These calculated values have been blurred a little, so none is exact

When a nearest-neighbor pair of an extra, interstitial H atom and a F_i interstitial in bixbyite In2O3 is calculated with approximate HSE06, the +1/0 ionization level above the VBM is 0.05 eV.